palladium(100)/1L-SnS / ML-r2SCAN+rVV10 with HSE06 band edges (remark: this method failed a lab check) / electron barrier height 0.84 eV
LaGa₀.₂₅In₀.₇₅O₃–potassium niobate heterointerface, pseudomorphic on CaZrO₃(001) / an ML model of a dielectric-dependent hybrid + spin-orbit coupling (remark: this method failed a lab check) / valence band step from KNbO₃ to LaGa₀.₂₅In₀.₇₅O₃ 0.03 eV
Si/AlAs0.6875P0.3125 on GaAs(110) / ML-HSE06 + spin-orbit coupling (remark: this method failed a lab check) / valence band step from AlAs₀.₆₈₇₅P₀.₃₁₂₅ to Si 0.58 eV
CuRu/a-HfO₂ / ML-r2SCAN (remark: a learned potential made the glass; this method failed a lab check) / effective gate work function φ_m,eff 4.14 eV
AgPtF₅ in C2/c / ML-r2SCAN / effective mass of holes 3.9 m_e
Zn₄SiS₆ in Cc / ML-HSEsol / total (electronic + ionic) dielectric constant 8.4
In0.3125Al0.0625Ga0.625As0.8125Sb0.1875/In0.375Al0.625As0.6875Sb0.3125 on InP(110) / ML-HSE06 + spin-orbit coupling (remark: this method failed a lab check) / conduction band step from In₀.₃₁₂₅Al₀.₀₆₂₅Ga₀.₆₂₅As₀.₈₁₂₅Sb₀.₁₈₇₅ to In₀.₃₇₅Al₀.₆₂₅As₀.₆₈₇₅Sb₀.₃₁₂₅ 0.63 eV
InGa₂As₃ in Cc, arsenic-on-gallium antisite defect / ML-HSE06 (remark: further charges may be stable) / (+/0) charge transition level above the VBM 0.79 eV
YTl2Bi2F16 in Ibam / ML-HSE06 / predicted bandgap 0.00 eV
cadmium(0001)/1L-Sb₂Te₃ / ML-r2SCAN+rVV10 / energy per unit area to separate the interface into unrelaxed slabs 0.49 J m-2
Fm-3m tin telluride (111)/Cmcm magnesium dititanate (001) heterojunction / ML-r2SCAN+rVV10 with HSE06 band edges / valence band step from MgTi₂O₅ to SnTe 3.61 eV
Li₂Sr₄Al₂Ta₂ON₈ in P2₁/c / ML-r2SCAN / predicted bandgap 3.13 eV
P63mc InN(10-10) on R-3m Sr2NI(0001) / ML-r2SCAN+rVV10 with HSE06 band edges / valence band step from Sr₂NI to InN 0.70 eV
a-SiO₂/(Ac,Li)O_x/a-HfO₂ (Ac:Li = 75:25 in the interlayer) / ML-r2SCAN (remark: a learned potential made the glass; this method failed a lab check; the HfO2 is largely crystalline) / V_th shift -0.701 V
amorphous Al41Si24La19Mg16 oxide / ML-r2SCAN (remark: a learned potential made the glass) / predicted gap with tail states 4.24 eV
Sc₇CrSb₂₄Se₄₈ in P1 / ML-r2SCAN+rVV10 / compression modulus 27.9 GPa